Machine-learning estimates, not calculations

1. θ-Al2O3, nearest-neighbour configuration of the N interstitial and the Sn-on-Al substitution: surrogate HSE06 neutral complex dissociation energy 3.2 eV
2. monoclinic HfO2 (P21/c), interstitial Li paired with an extra, interstitial O atom: ML-estimated HSE06 pair binding energy at total charge +1 0.25 eV